Surrogate-model predictions

{"formula": "Fd-3m LiZn(100) on Pm-3m BaNbO3(100)", "xc": "ML-predicted r²SCAN+rVV10", "work of separation [J/m²]": 1.75}
{"formula": "TaB(010) [Cmcm]/YH2(111) [Fm-3m]", "xc": "ML-predicted r²SCAN+rVV10", "work of separation [J/m²]": 3.2}
{"formula": "V3B2(100) [P4/mbm]/RbNdSe2(10-14) [R-3m]", "xc": "ML-predicted r²SCAN+rVV10", "remark": "this method failed a lab check: work of separation", "work of separation [J/m²]": 1.64}
{"formula": "P63/mmc Ru(0001) on Fm-3m KBr(100)", "xc": "ML-predicted r²SCAN+rVV10", "remark": "this method failed a lab check: work of separation", "work of separation [J/m²]": 0.53}
{"formula": "Sm(0001) [P6_3/mmc]/VB2(10-12) [P6/mmm]", "xc": "ML-predicted r²SCAN+rVV10", "work of separation [J/m²]": 3.68}
{"formula": "Cmcm Nb2B3(010) on Fm-3m Pt(110)", "xc": "ML-predicted r²SCAN+rVV10", "work of separation [J/m²]": 5.67}
{"formula": "Pm-3m Ti3AlN(100) on Pm-3m LaB6(111)", "xc": "ML-predicted r²SCAN+rVV10", "work of separation [J/m²]": 2.15}
{"formula": "ScGe(111) [Cmcm]/Ru(10-10) [P6_3/mmc]", "xc": "ML-predicted r²SCAN+rVV10", "work of separation [J/m²]": 3.8}
{"formula": "CoSi(110) [P2_13]/PrCd(110) [Pm-3m]", "xc": "ML-predicted r²SCAN+rVV10", "work of separation [J/m²]": 2.64}
{"formula": "Pm-3m CoAl(111) on Cmcm TiSi2(010)", "xc": "ML-predicted r²SCAN+rVV10", "work of separation [J/m²]": 4.92}
{"formula": "ZrC(100) [Fm-3m]/W5Si3(110) [I4/mcm]", "xc": "ML-predicted r²SCAN+rVV10", "work of separation [J/m²]": 3.93}
{"formula": "P4/mmm FeNi(001) on Cmce Ta3I7(001)", "xc": "ML-predicted r²SCAN+rVV10", "remark": "this method failed a lab check: work of separation", "work of separation [J/m²]": 0.39}
{"formula": "P63/mmc Ta2GaC(0001) on P63mc GaN(10-10)", "xc": "ML-predicted r²SCAN+rVV10", "remark": "this method failed a lab check: work of separation", "work of separation [J/m²]": 3.91}
{"formula": "Ag3Sn(100) [Pmmn]/InSe(0001) [P6_3/mmc]", "xc": "ML-predicted r²SCAN+rVV10", "remark": "this method failed a lab check: work of separation", "work of separation [J/m²]": 0.4}
{"formula": "P63/mmc Ti3Al(0001) on Fm-3m Co2MnAl(110)", "xc": "ML-predicted r²SCAN+rVV10", "work of separation [J/m²]": 4.46}
{"formula": "Pd4S(100) [P-42_1c]/Sr3V2O8(01-12) [R-3m]", "xc": "ML-predicted r²SCAN+rVV10", "remark": "this method failed a lab check: work of separation", "work of separation [J/m²]": 1.06}
{"formula": "La(001) coating on diamond-structured C(110)", "xc": "ML-predicted r²SCAN+rVV10", "remark": "this method failed its lab check", "work of separation [J/m²]": 3.76}
{"formula": "AlInN2(010) [Pmc2_1] [wurtzite (10-10)]/CaTiO3(010) [Pnma]", "xc": "ML-predicted r²SCAN+rVV10", "work of separation [J/m²]": 1.52}
{"formula": "NbAu2(11-20) [P6/mmm]/YNi2(100) [Fd-3m]", "xc": "ML-predicted r²SCAN+rVV10", "work of separation [J/m²]": 3.6}
{"formula": "Ca4As2O(101) [I4/mmm]/TiO2(101) [P4_2/mnm]", "xc": "ML-predicted r²SCAN+rVV10", "work of separation [J/m²]": 1.54}
{"formula": "Re(0001) [P6_3/mmc]/ZnGeO3(0001) [R-3]", "xc": "ML-predicted r²SCAN+rVV10", "remark": "this method failed a lab check: work of separation", "work of separation [J/m²]": 2.3}
{"formula": "Nb3Sn(110) [Pm-3n]/LiCl(100) [Fm-3m]", "xc": "ML-predicted r²SCAN+rVV10", "remark": "this method failed a lab check: work of separation", "work of separation [J/m²]": 0.58}
{"formula": "P4/mmm PdHg(111) on Cmcm YGe3(010)", "xc": "ML-predicted r²SCAN+rVV10", "work of separation [J/m²]": 2.97}
{"formula": "Nb3B4(001) [Immm]/In(110) [I4/mmm]", "xc": "ML-predicted r²SCAN+rVV10", "work of separation [J/m²]": 2.62}
{"formula": "BaBiO3(111) [C2/m]/MgRh2O4(110) [Fd-3m]", "xc": "ML-predicted r²SCAN+rVV10", "work of separation [J/m²]": 2.27}
{"formula": "PdSb2(100) [Pa-3]/TiN(100) [Fm-3m]", "xc": "ML-predicted r²SCAN+rVV10", "work of separation [J/m²]": 1.01}
{"formula": "Ti5Si3(0001) [P6_3/mcm]/Ti3Se4(10-10) [P6_3/m]", "xc": "ML-predicted r²SCAN+rVV10", "work of separation [J/m²]": 2.07}
{"formula": "Ga2O3(100) [C2/m]/Ba2In2O5(100) [Ima2]", "xc": "ML-predicted r²SCAN+rVV10", "work of separation [J/m²]": 1.28}
{"formula": "BaNbO3(110) [Pm-3m]/Mg(0001) [P6_3/mmc]", "xc": "ML-predicted r²SCAN+rVV10", "work of separation [J/m²]": 0.94}
{"formula": "HgIn(11-20) [R-3m]/ZnSiO3(110) [C2/c]", "xc": "ML-predicted r²SCAN+rVV10", "remark": "this method failed a lab check: work of separation", "work of separation [J/m²]": 0.66}
{"formula": "MoP2(111) [Cmc2_1]/CaMg2As2(0001) [P-3m1]", "xc": "ML-predicted r²SCAN+rVV10", "remark": "this method failed a lab check: work of separation", "work of separation [J/m²]": 1.12}
{"formula": "LaPt2(100) [Fd-3m]/Ni3Ge(100) [Pm-3m]", "xc": "ML-predicted r²SCAN+rVV10", "work of separation [J/m²]": 3.64}